Machine-learning estimates, not calculations

Compound; Functional; Remark; Work of separation [J/m²]
I41md TaAs(103) on P-3m1 Nd2O2Se(0001); estimated r2SCAN+rVV10; this method failed a lab check: work of separation; 1.1
Rh(100) on an YP(100) substrate; estimated r2SCAN+rVV10; -; 3.2
Nb2AlC(0001) on a Ti3InN(111) substrate; estimated r2SCAN+rVV10; -; 5.2
TbMg(100) on an Ag(111) substrate; estimated r2SCAN+rVV10; -; 2.3